According to ML-r²SCAN, CsNp(SO4)2 (P2_1/c, #14) has a bulk modulus K of 32.4 GPa.
According to ML-r²SCAN, the V3Fe/amorphous ZrO2 interface (remark: a learned potential made the glass; this method failed a lab check) has an effective gate work function φ_m,eff of 3.97 eV.
According to ML-r²SCAN, the Tc3Pb/amorphous Al2O3 interface (remark: a learned potential made the glass) has a work of separation with slabs frozen at the interface geometry of 0.35 J/m^2.
According to ML-r²SCAN, ZrSc8InMo10W8 (Pca21) has a predicted energy band gap of 0.00 eV.